These calculated values have been blurred a little, so none is exact

When P on Si's site next to a vacancy of Si in diamond cubic Si is calculated with approximate HSE06, the E(+1/0) − E_VBM is -0.15 eV.
When a W atom occupying a Hf site beside Al on the Hf site in HfZrO4 (space group Pc) (an ordered alloy) is calculated with approximate HSE06, the binding energy (attraction positive) for Al_Hf(-1) + W_Hf(+1) → Al_Hf–W_Hf(0) is 0.47 eV.
When the La vacancy and a vacancy left by a missing O atom side by side in hexagonal La2O3 is calculated with approximate HSE06, the binding energy (positive if they attract) (v_La(-3) + v_O(+2) → v_La–v_O(-1)) is 1.35 eV.
When interstitially diffusing As [+1] in SiC (space group P63mc) (4H, unpaired electrons: 2) is calculated with approximate r2SCAN (remark: If the spin changes on the way, to 0 unpaired electrons, the barrier in HSE06 could be as low as 3.06 eV), the migration enthalpy (within the (0 0 1) plane) is 3.1 eV.